Surrogate-model predictions

| compound | symmetry | case | method | remark | result |
|---|---|---|---|---|---|
| c-In2O3 | - | first-neighbour pair formed by C occupying one O site and interstitial Cl | ML-HSE06 | shallow levels aren't counted | (+5/+3) level measured from the valence band maximum 1.76 eV |
| α-Al2O3 | - | substitutional N on the O site in the first coordination shell of the Be interstitial | surrogate HSE06 | - | binding energy for N_O(+1) + Be_i(+2) → N_O–Be_i(+3) -0.45 eV |
| α-quartz SiO2 | - | nearest-neighbor pair of substitutional Nb on the Si sublattice and C on the O site | ML-estimated HSE06 | - | binding energy associated with C_O(+2) + Nb_Si(+1) → C_O–Nb_Si(+3) -0.77 eV |
| monoclinic ZrO2 | P21/c | Si_Zr-H_i complex | surrogate HSE06 | - | complex binding energy with E_F at the host's own trapped hole's level 0.12 eV |
| β-Ga2O3 | - | single Mo atom replacing Ga immediately neighbouring Zn occupying one Ga site | ML-predicted HSE06 | shallow levels aren't counted | ε(0/-1) − E_V 3.6 eV |
| 2H-AlN | - | single Cd atom replacing Al directly beside the V_Al defect | ML-HSE06 | - | complex binding energy with E_F at mid-gap -0.59 eV |
| HfZrO4 | Pc | Mg on Zr's site next to a vacancy of Zr, an ordered alloy | surrogate HSE06 | shallow levels aren't counted | transition level below conduction band (0/-1) 4.17 eV |
| diamond cubic Si | Fd-3m | Pd on Si's site next to interstitial vanadium (V, which isn't a vacancy) | ML-predicted DFT-HSE06 | - | binding energy ((Pd_Si-vanadiumᵢ)′ from Pd_Si′ + vanadiumᵢ×, > 0 is attractive) 1.51 eV |
| wurtzite GaN | - | nearest-neighbour pair of the F-on-N substitution and C occupying one Ga site | ML-predicted HSE06 | shallow levels aren't counted | transition level above valence band (+1/0) 3.17 eV |
| HfO2 | Pca21 | Si on O's site next to a vacancy of Hf | surrogate HSE06 | shallow levels aren't counted | 0/-2 thermodynamic level (from VBM) 3.56 eV |
| 3C-SiC | - | substitutional bromine on the carbon sublattice next to nitrogen in place of one carbon atom | estimated HSE06 | shallow levels aren't counted | thermodynamic +2/+1 level above the valence band 1.98 eV |
| HfSiO4 | I41/amd | Na on Hf's site next to interstitial Co | surrogate HSE06 | - | energy gain upon Na_Hf(-2) + Co_i(+2) → Na_Hf–Co_i(0) 3.23 eV |
| bulk 2H-MoS2 | - | one Zn atom in place of a host Mo atom as a nearest neighbour of a single Ga atom replacing Mo | ML-estimated HSE06 | - | binding energy for Ga_Mo(-1) + Zn_Mo(0) → Ga_Mo–Zn_Mo(-1) 0.6 eV |
| anatase TiO2 | - | C_O-Ge_Ti complex | surrogate HSE06 | shallow levels aren't counted | +1/-2 level, VBM-referenced 3.31 eV |
| CdTe | - | substitutional S on the Te sublattice diffusing with a Te vacancy in charge state 0, zinc-blende | ML-predicted r2SCAN | - | energy barrier for diffusion (excluding formation) 1.59 eV |
| tetragonal SrTiO3 | I4/mcm | F occupying one O site next to the Ga-on-Ti substitution | ML-estimated HSE06 | - | binding energy at E_F = the host's own trapped hole's level 0.04 eV |